Machine-learning estimates, not calculations

formula, case, functional, Fermi-level-dependent binding energy at the conduction band's bottom [eV]
α-Al2O3, vacancy of Al next to interstitial Li, ML-HSE06, 2.09